Machine-learning estimates, not calculations

Q: What does ML-estimated r²SCAN+rVV10 give for fcc copper(111)/tetragonal potassium azide (100) (remark: this method failed a lab check: work of separation)?
A: The separation work is 0.59 J/m².

Q: What does ML-estimated r²SCAN+rVV10 give for hexagonal Nb2AlC(0001)/cubic hafnium oxide (111) (remark: this method failed a lab check: work of separation)?
A: The separation work is 2.17 J/m².